Approximate values: calculated results with some random noise added.

Property: (2-/-) thermodynamic transition level above the valence band edge; system: a complex of a N-on-B antisite defect and an O-for-N substitution (NB–ON) in hexagonal boron nitride (remark: some electrons of N_B–O_N(-2) may be the host's own); approximate r2SCAN meta-GGA value: 4.3 eV.
Entry for B in place of Ge or Si at the interface of Si0.5Ge0.5 on Si(111) (1.95×10¹⁴ per cm²) (remark: the alloy is an ordered stand-in): approximate r2SCAN meta-GGA ΔE_seg (Si0.5Ge0.5 bulk → interface) = 0.01 eV.
Using approximate HSE06 hybrid DFT, we find that the migration barrier in all three dimensions for vanadium interstitial migration in calcium fluoride (Fm-3m, fluorite-type, +2 charge state, unpaired electrons: 3) (remark: r2SCAN's barrier changed by -0.35 eV from the smaller supercell to the larger, so it may not be converged in the cell's size) is 2.42 eV.
When substitutional Sc on the Al or Ga site at the Al0.25Ga0.75As/GaAs(001) heterointerface (1.56 x 10^14 cm^-2) is treated with approximate HSE06 hybrid DFT, the ΔE_seg (Al0.25Ga0.75As bulk → interface) is about 0.03 eV.
